Estimates, from a fitted model

ML-estimated thermal conductivity κ [W/(m K)]
Hf<sub>6</sub>FeMo<sub>2</sub>: 9
TmHS<sub>2</sub>O<sub>8</sub>: 2.2
Rb<sub>5</sub>BaHo<sub>3</sub>S<sub>8</sub>: 1.2
Sn<sub>0.8</sub>Bi<sub>0.2</sub>Te: 2.0
Ti<sub>2</sub>Os: 27
SrCS<sub>3</sub>: 1.0
Ge<sub>0.38</sub>Sn<sub>0.62</sub>Se: 0.9
CuH6S4: 1.6
Rb<sub>2</sub>Zn<sub>12</sub>CoSi<sub>3</sub>Se<sub>20</sub>: 1.3
MgSe3As: 1.9
La<sub>0.39</sub>Bi<sub>1.61</sub>S<sub>3</sub>: 0.64
Nd2CdTe4: 1.0
Br<sub>5</sub>GeNbSe: 0.9
Cu3NbS3.91Se0.09: 3.8
MgIrO<sub>3</sub>: 7.5
AgSbO<sub>2</sub>: 1.3
SrSnNi: 9
BeAl<sub>1.98</sub>Cr<sub>0.02</sub>O<sub>4</sub>: 29
Gd<sub>3</sub>In<sub>5</sub>O<sub>12</sub>: 5.8
NbLuSn: 10
Sn<sub>0.8</sub>Ge<sub>0.2</sub>S: 0.9
KMnNbO<sub>4</sub>: 2.0
P-6 Sm2Co12P7: 3.3
P-3m1 Ti<sub>1.007</sub>S<sub>1.96</sub>Se<sub>0.04</sub>: 4.9
K<sub>2</sub>LiSb: 1.6
LiGaSn2O6: 8
Tm3As4H6NO16: 1.8
Nd<sub>2</sub>Hf<sub>2</sub>Si<sub>3</sub>O<sub>13</sub>: 2.7
Na<sub>3</sub>Mn<sub>2</sub>Zn<sub>4</sub>Sb<sub>5</sub>: 1.7
AgH: 3.5
Ba<sub>0.52</sub>Sr<sub>0.48</sub>F<sub>2</sub>: 3.6
NbCu<sub>3</sub>Se<sub>1.02</sub>S<sub>2.98</sub>: 3.0